| Crystal | Space group | Case | Theory | Remark | Result |
|---|---|---|---|---|---|
| 2L-TaS3 | - | - | ML-r²SCAN+rVV10 | this method failed a lab check | separation energy per unit area 0.345 J m⁻² |
| Sr3CoScO6 | R-3c | (10-10) surface | ML-r²SCAN+U | - | ionization potential 3.64 eV |
| La(001) on a rock salt-structured HfN(110) substrate | - | - | ML-r²SCAN+rVV10 | this method failed a lab check | interface separation energy 3.17 J m⁻² |
| interface of InGaAs (56.25% In) with InPSb (56.25% Sb), pseudomorphic on GaSb(001) | - | - | ML-HSE06+SOC | this method failed a lab check | valence band step from InP0.4375Sb0.5625 to In0.5625Ga0.4375As -0.23 eV |